# Machine-learning estimates for known or invented materials

| crystal | symmetry | functional | result |
|---|---|---|---|
| CrAu2FeO4 | R-3m | ML-r2SCAN+U | hole mass 0.90 m_e |
| SnBi2Tl2O6 | P-3 | ML-r2SCAN+rVV10 | hole mass 1.10 m_e |
| Ba5BAu2O11 | Pnma | ML-DFT (r2SCAN) | hole mass 9.9 m_e |
| Ge6H9IN2O6S | P21 | ML-r2SCAN+rVV10 | hole mass 3.10 m_e |
| C12H12SnN10O6 | P-1 | ML-r2SCAN+rVV10 | hole mass 11.3 m_e |
| iridium diarsenide | P21/c | ML-DFT (r2SCAN) | hole mass 0.41 m_e |
| TaFeCuO4F2 | Pna21 | ML-DFT (r2SCAN) | hole mass 6.6 m_e |
| C4H11Ge9O8 | P-1 | ML-r2SCAN+rVV10 | hole mass 5.2 m_e |
| C9H11AlAs2 | C2/m | ML-r2SCAN+rVV10 | hole mass 3.6 m_e |
| CaSrB2O5 | C2 | ML-DFT (r2SCAN) | hole mass 3.2 m_e |
| ReK3BrF6 | P4/mbm | ML-DFT (r2SCAN) | hole mass 31.3 m_e |
| Ag3CuBr3Cl | I-42m | ML-r2SCAN+rVV10 | hole mass 2.03 m_e |
| Pb3Co3P4O16 | C2/c | ML-DFT (r2SCAN) | hole mass 14.2 m_e |
| W2Mo4Cu5HfBa10O34 | C2/m | ML-DFT (r2SCAN) | hole mass 5.7 m_e |
| C12H10Br3N3O2 | P-1 | ML-r2SCAN+rVV10 | hole mass 7.1 m_e |
| Cd2GdCa3CsSe7 | P-1 | ML-r2SCAN+rVV10 | hole mass 1.18 m_e |
| Na2CS3 | C2/c | ML-DFT (r2SCAN) | hole mass 1.60 m_e |
| actinium bromide | P63/m | ML-r2SCAN+rVV10 | hole mass 1.94 m_e |
| Ca4OTe3 | Pmn21 | ML-HSE06 + SOC | hole mass 0.84 m_e |
| C2H10Cl4BeBr2 | P21/c | ML-r2SCAN+rVV10 | hole mass 8.0 m_e |
| C10H15NiN3Se4 | P-1 | ML-r2SCAN+rVV10 | hole mass 6.3 m_e |
| Sr2HOBr | P3m1 | ML-r2SCAN+rVV10 | hole mass 7.6 m_e |
| Cs3InSb2 | Pnma | ML-r2SCAN+rVV10 | hole mass 1.76 m_e |
| As4H16Pd2Br3Cl9 | P4mm | ML-r2SCAN+rVV10 | hole mass 1.23 m_e |
| TlRbCdBr4 | P21/m | ML-r2SCAN+U+rVV10 | hole mass 1.65 m_e |
| Y10CsC4I18 | P-1 | ML-r2SCAN+rVV10 | hole mass 7.4 m_e |
| ZnSc2F8 | R3 | ML-DFT (r2SCAN) | hole mass 8.8 m_e |
| Zn(ReCN)2·4H2O | P3221 | ML-r2SCAN+rVV10 | hole mass 6.2 m_e |
| BeCr3O10 | P-1 | ML-r2SCAN+U+rVV10 | hole mass 9.7 m_e |
| Sc2Mn2O7 | Cmcm | ML-r2SCAN+rVV10, without spin-orbit coupling, averaged at 300 K, over all directions | mean hole effective mass mh* 2.27 m_e |
| K6Br5I | C2/m | ML-r2SCAN+rVV10 | hole mass 3.3 m_e |
| C16H18N2O3 | P21 | ML-r2SCAN+rVV10 | hole mass 11.0 m_e |